Machine-learning estimates, not calculations

baddeleyite-type HfO2, F_i–Be_i pair
functional: surrogate hybrid DFT (HSE06)
binding energy of the complex (positive if bound) for Be_i²⁺ + F_i¹⁻ → (Be_i-F_i)¹⁺: 0.99 eV

rhombohedral LaAlO3, La_i–Na_Al pair
functional: surrogate hybrid DFT (HSE06)
binding energy of the complex (positive if bound) for neutral pair from neutral constituents: 9.5 eV

hafnon (HfSiO4), Be_Si–Al_Hf pair
functional: surrogate hybrid DFT (HSE06)
binding energy of the complex (positive if bound) for Fermi energy at mid-gap: -0.64 eV

4H-SiC, Te_C–C_Si pair
functional: ML-predicted hybrid DFT (HSE06)
binding energy of the complex (positive if bound) for C_Si⁰ + Te_C²⁺ → (C_Si-Te_C)²⁺: 1.45 eV

w-AlN, As_N–As_Al pair
functional: ML-predicted hybrid DFT (HSE06)
binding energy of the complex (positive if bound) for neutral pair from neutral constituents: 1.01 eV

diamond (C), F_i–Si_C pair
functional: surrogate hybrid DFT (HSE06)
binding energy of the complex (positive if bound) for Si_C⁰ + F_i¹⁻ + h⁺ → (Si_C-F_i)⁰: 0.55 eV

monoclinic InGaZnO4 [P2/m], La_In–Al_In pair, an ordered alloy
functional: estimated hybrid DFT (HSE06)
binding energy of the complex (positive if bound) for Al_In⁰ + La_In¹⁺ → (Al_In-La_In)¹⁺: 0.32 eV

alpha-quartz SiO2 [P3221], Ga_Si–Cu_Si pair
functional: ML-hybrid DFT (HSE06)
binding energy of the complex (positive if bound) for Cu_Si⁰ + Ga_Si¹⁻ → (Cu_Si-Ga_Si)¹⁻: 0.9 eV

wurtzite ZnO, Zn_i–Zn_i pair
functional: ML-hybrid DFT (HSE06)
binding energy of the complex (positive if bound) for Zn_i²⁺ + Zn_i²⁺ + 2 e⁻ → (Zn_i-Zn_i)²⁺: -0.53 eV

cubic In2O3, H_i–H_i pair
functional: ML-estimated hybrid DFT (HSE06)
binding energy of the complex (positive if bound) for Fermi energy at the conduction band edge: -0.28 eV

2H-MoS2 [P63/mmc], pair made of the vanadium interstitial and a tantalum substitutional on molybdenum
functional: surrogate hybrid DFT (HSE06)
binding energy of the complex (positive if bound) for Ta_Mo¹⁻ + vanadium_i¹⁺ → (Ta_Mo-vanadium_i)⁰: 0.59 eV

rutile TiO2 [P42/mnm], Sn_Ti–Al_Ti pair
functional: estimated hybrid DFT (HSE06)
binding energy of the complex (positive if bound) for Al_Ti¹⁻ + Sn_Ti⁰ → (Al_Ti-Sn_Ti)¹⁻: -0.05 eV

rutile SnO2, F_O–Be_Sn pair
functional: surrogate hybrid DFT (HSE06)
binding energy of the complex (positive if bound) for Be_Sn¹⁺ + F_O¹⁺ → (Be_Sn-F_O)²⁺: 0.43 eV

diamond-cubic Ge [Fd-3m], Ni_i–Mg_Ge pair
functional: estimated hybrid DFT (HSE06)
binding energy of the complex (positive if bound) for neutral pair from neutral constituents: 0.82 eV

wurtzite GaN [P63mc], Y_Ga–S_N pair
functional: ML-estimated hybrid DFT (HSE06)
binding energy of the complex (positive if bound) for neutral pair from neutral constituents: -0.15 eV

c-Si, pair made of the vanadium interstitial and a substitutional silver dopant
functional: ML-hybrid DFT (HSE06)
binding energy of the complex (positive if bound) for Fermi energy at the conduction band edge: 1.89 eV

alpha-Al2O3, S_O–Li_Al pair
functional: ML-estimated hybrid DFT (HSE06)
binding energy of the complex (positive if bound) for Fermi energy at mid-gap: 0.38 eV

ZnTe [F-43m], Sb on Zn's site next to interstitial F
functional: ML-predicted hybrid DFT (HSE06)
binding energy of the complex (positive if bound) for Fermi energy at mid-gap: 0.58 eV

monoclinic Ga2O3, Cl_i–Sn_Ga pair
functional: ML-predicted hybrid DFT (HSE06)
binding energy of the complex (positive if bound) for neutral pair from neutral constituents: 1.14 eV

monoclinic ZrO2, Li_i–N_O pair
functional: surrogate hybrid DFT (HSE06)
binding energy of the complex (positive if bound) for N_O⁵⁺ + Li_i¹⁺ → (N_O-Li_i)⁶⁺: -0.24 eV

c-BN, Lu_B–B_N pair
functional: ML-hybrid DFT (HSE06)
binding energy of the complex (positive if bound) for B_N¹⁺ + Lu_B⁰ → (B_N-Lu_B)¹⁺: 2.03 eV

zinc-blende GaAs, V_Ga–Sr_Ga pair
functional: ML-predicted hybrid DFT (HSE06)
binding energy of the complex (positive if bound) for Fermi energy at the valence band edge: 1.37 eV

monoclinic HfZrO4 [Pc], O_i–Br_O pair, an ordered alloy
functional: ML-estimated hybrid DFT (HSE06)
binding energy of the complex (positive if bound) for Br_O¹⁺ + O_i²⁺ → (Br_O-O_i)³⁺: 0.46 eV

ZrSiO4 [I41/amd], Nb on Zr's site next to Ti on Zr's site
functional: estimated hybrid DFT (HSE06)
binding energy of the complex (positive if bound) for neutral pair from neutral constituents: 0.24 eV

zinc-blende SiGe [F-43m], B on Ge's site next to interstitial Cu, an ordered alloy
functional: ML-predicted hybrid DFT (HSE06)
binding energy of the complex (positive if bound) for Fermi energy at the valence band edge: 0.5 eV

B1 MgO, Ti_Mg–Ba_Mg pair
functional: surrogate hybrid DFT (HSE06)
binding energy of the complex (positive if bound) for Fermi energy at the valence band edge: -0.45 eV